Surrogate-model predictions for materials that may not exist:

film of Pt(110) [Fm-3m] on SiGe(110) [F-43m], fit 2; ML-r²SCAN+rVV10 with HSE06 band edges (remark: this method failed a lab check); Schottky barrier Φn 0.82 eV
Li8Sr2Al2Sb2Se5 in R-3m, Li on Sb's site, in the growth that favours it most; ML-r²SCAN+rVV10 with HSE06 band edges (remark: further charges may be stable); defect formation energy with EF halfway between the VBM and CBM 2.02 eV